Task: estimate the ML-DFT (r2SCAN) result for Nd₂Hf₆Zn₃₅Au₃ (Pm3̄m, no. 221).
Answer: colour CIELAB (L*) 81.5

Task: estimate the ML-DFT (r2SCAN) result for HfAu₄Al (Cmmm, no. 65).
Answer: colour CIELAB (L*) 76.5

Task: estimate the ML-DFT (r2SCAN) result for La₂Au₄In₃As (P4̄m2, no. 115).
Answer: colour CIELAB (L*) 78.7

Task: estimate the ML-DFT (r2SCAN) result for SrLaPt₄Sn₂ (P6̄m2, no. 187).
Answer: colour CIELAB (L*) 72.4

Q: What does ML-r²SCAN+rVV10 give for SrSc₂Ni₄P₄ (P4̄m2, no. 115)?
A: The colour CIELAB (L*) is 72.9.

Q: What does ML-DFT (r2SCAN) give for MnAl₁₄ (P4₂/mnm, no. 136)?
A: The colour CIELAB (L*) is 91.6.

Task: estimate the ML-DFT (r2SCAN) result for YRh2Sn10 (Cmcm).
Answer: colour CIELAB (L*) 84.2

Q: What does ML-DFT (r2SCAN) give for Ba₂PdY₄Ga₃ (I4₁/amd, no. 141)?
A: The colour CIELAB (L*) is 76.4.

Task: estimate the ML-DFT (r2SCAN) result for Pu₂Pd₄Al₃Ge (P4̄m2, no. 115).
Answer: colour CIELAB (L*) 80.7

Task: estimate the ML-DFT (r2SCAN) result for Ta₃Nb₄Mo (P4/mmm, no. 123).
Answer: colour CIELAB (L*) 77.3

Task: estimate the ML-r²SCAN+rVV10 result for Sr₂S (P4/nmm, no. 129).
Answer: colour CIELAB (L*) 58.7

Task: estimate the ML-DFT (r2SCAN) result for Ti₂₈Mn₃Bi₂Rh₉W (R3m, no. 160).
Answer: colour CIELAB (L*) 79.2

Q: What does ML-DFT (r2SCAN) give for Ga₅Ge₂Sb₂ (C2/m, no. 12)?
A: The colour CIELAB (L*) is 79.9.

Q: What does ML-DFT (r2SCAN) give for CuCrTaS₄ (Imma, no. 74)?
A: The colour CIELAB (L*) is 65.8.

Task: estimate the ML-DFT (r2SCAN) result for Sc4HfIr2Ga (R-3m).
Answer: colour CIELAB (L*) 69.6

Q: What does ML-DFT (r2SCAN) give for YAl₃GaCo₆Rh (F4̄3m, no. 216)?
A: The colour CIELAB (L*) is 78.6.

Q: What does ML-DFT (r2SCAN) give for La₂SrNi₂ (Cmmm, no. 65)?
A: The colour CIELAB (L*) is 78.8.

Q: What does ML-DFT (r2SCAN) give for YCo3 (Pm-3m)?
A: The colour CIELAB (L*) is 81.7.

Task: estimate the ML-DFT (r2SCAN) result for Sr₂CoAuN (P4/mmm, no. 123).
Answer: colour CIELAB (L*) 69.3

Q: What does ML-DFT (r2SCAN) give for Sr₄Pd₃Au (Pmm2, no. 25)?
A: The colour CIELAB (L*) is 73.5.

Task: estimate the ML-DFT (r2SCAN) result for PdRh₂ (C2/m, no. 12).
Answer: colour CIELAB (L*) 91.1

Q: What does ML-DFT (r2SCAN) give for SrPtAgNi₂ (P4/nmm, no. 129)?
A: The colour CIELAB (L*) is 79.4.

Q: What does ML-DFT (r2SCAN) give for Au₄Zn₃P (Ibam, no. 72)?
A: The colour CIELAB (L*) is 85.5.

Task: estimate the ML-DFT (r2SCAN) result for AlNi₆As₄ (P6̄m2, no. 187).
Answer: colour CIELAB (L*) 75.0

Q: What does ML-DFT (r2SCAN) give for YBaPd₂In₄ (Amm2, no. 38)?
A: The colour CIELAB (L*) is 78.2.

Q: What does ML-r²SCAN+rVV10 give for Ba₂In₃Bi₂ (C2/m, no. 12)?
A: The colour CIELAB (L*) is 77.1.

Task: estimate the ML-DFT (r2SCAN) result for VSc (C2/m, no. 12).
Answer: colour CIELAB (L*) 78.7

Q: What does ML-DFT (r2SCAN) give for CaIrPSe (P4/nmm, no. 129)?
A: The colour CIELAB (L*) is 67.3.

Task: estimate the ML-DFT (r2SCAN) result for YPdCo₃ (Imm2, no. 44).
Answer: colour CIELAB (L*) 80.3

Q: What does ML-DFT (r2SCAN) give for ErAgPb (P6̄2m, no. 189)?
A: The colour CIELAB (L*) is 76.9.

Task: estimate the ML-DFT (r2SCAN) result for ordered Sr₀.₅Ca₀.₅Mg₃ (R3̄m, no. 166).
Answer: colour CIELAB (L*) 88.8

Task: estimate the ML-DFT (r2SCAN) result for Y₆Sc₂Ag₃Sn₈Pd (C2/m, no. 12).
Answer: colour CIELAB (L*) 75.7